RbDy2PBr3N3 [P3]; ML-r2SCAN+rVV10; CBM effective mass 1.09 m_0
BiTiBO5 [C2/c]; ML-r2SCAN meta-GGA; CBM effective mass 1.92 m_0
As2TiO5 [C2/c]; ML-r2SCAN meta-GGA; CBM effective mass 2.57 m_0
Pb2UO5 [R-3m]; ML-r2SCAN+U; CBM effective mass 19.7 m_0
C12H16N2O5S [P-1]; ML-r2SCAN+rVV10; CBM effective mass 7.8 m_0
ZnNiP2S6 [P2_1/c]; ML-r2SCAN+rVV10; CBM effective mass 9.7 m_0
Li2MnSnBr6 [R3]; ML-r2SCAN+rVV10; CBM effective mass 2.11 m_0
SrBe2Si2O7 [P63/mmc]; ML-r2SCAN meta-GGA; CBM effective mass 0.52 m_0
C17H19ClN2O [P-1]; ML-r2SCAN+rVV10; CBM effective mass 6.8 m_0
Ca16Sn15AsO48 [P-1]; ML-r2SCAN meta-GGA; CBM effective mass 0.74 m_0
Cs4CrSe4 [P42/nmc]; ML-r2SCAN+rVV10; CBM effective mass 5.2 m_0
SrCuScS3 [Cmcm]; ML-r2SCAN meta-GGA; CBM effective mass 0.81 m_0
CsRbTlAgCl6 [P6_3mc]; ML-r2SCAN+rVV10; CBM effective mass 0.48 m_0
Al11Co7Sb11O40 [C2]; ML-r2SCAN meta-GGA; CBM effective mass 1.82 m_0
Cs2RbNaI4 [P2/m]; ML-r2SCAN+rVV10; CBM effective mass 0.36 m_0
LaCu3O6 [Cccm]; ML-r2SCAN meta-GGA; CBM effective mass 2.59 m_0